Within ML-r²SCAN, Ca3InGa13Bi2Au13 (space group P-3) is found to have an estimated E_g of 0.00 eV.
Within ML-GGA-PBEsol, Ge8Ru21O3 (space group No. 12) is found to have an electrical resistivity at 300 K of 65 μΩ-cm.
The point defect Va_Mg in MgBeS2 (space group No. 139) (in the growth limit that most favours this defect) was studied in ML-r2SCAN with HSE06 band edges (remark: further charges may be stable), where its formation energy (E_F = E_g/2) equals 0.72 eV.
Within ML-r²SCAN, Na2Tl3OsO6 (space group No. 12) is found to have an intraband plasma frequency of 1.44 eV.